# Predictions of a model fitted to DFT for possibly hypothetical materials

Calculations on amorphous Si71B21Al8 oxynitride with 27% N with ML-r2SCAN+rVV10 (remark: a learned potential made the glass) yield a formation energy of -2.31 eV per atom.

With ML-r2SCAN, we obtain for melt-quenched amorphous Ta32B29Co24Nb15 (remark: a learned potential made the glass) a formation energy of -0.22 eV per atom.

Calculations on amorphous Y54Hf46 oxynitride with 41% N with ML-r2SCAN+rVV10 (remark: a learned potential made the glass) yield a formation energy of -2.91 eV per atom.

Calculations on amorphous Ti42Hf35Ta23 oxide with ML-r2SCAN+rVV10 (remark: a learned potential made the glass) yield a formation energy of -3.37 eV per atom.

Calculations on amorphous Ge17Si76Te7 with ML-r2SCAN+rVV10 (remark: a learned potential made the glass) yield a formation energy of 0.19 eV per atom.

Calculations on amorphous Si63Ge29Ti8 oxide with ML-r2SCAN+rVV10 (remark: a learned potential made the glass) yield a formation energy of -2.63 eV per atom.

Calculations on glassy Te39Se38P16Pb7 with ML-r2SCAN+rVV10 (remark: a learned potential made the glass) yield a formation energy of 0.01 eV per atom.

With ML-r2SCAN+rVV10, we obtain for amorphous Hf73Ta16Al11 oxide (remark: a learned potential made the glass) a formation energy of -3.56 eV per atom.

Calculations on glassy In2O3-MgO-SiO2 (24.8 mol% MgO and 9.9 mol% SiO2, balance In2O3) with ML-r2SCAN+rVV10 (remark: a learned potential made the glass) yield a formation energy of -2.00 eV per atom.

With ML-r2SCAN+rVV10, we obtain for glassy Si0.85B0.15O1.28N0.43 (remark: a learned potential made the glass) a formation energy of -2.34 eV per atom.

With ML-r2SCAN+rVV10, we obtain for amorphous Sn48In27Fe17Hf8 oxide (remark: a learned potential made the glass) a formation energy of -1.98 eV per atom.

Calculations on glassy ZrO2/TiO2-doped GeO2 (14 mol% ZrO2 and 7 mol% TiO2) with ML-r2SCAN+rVV10 (remark: a learned potential made the glass) yield a formation energy of -2.06 eV per atom.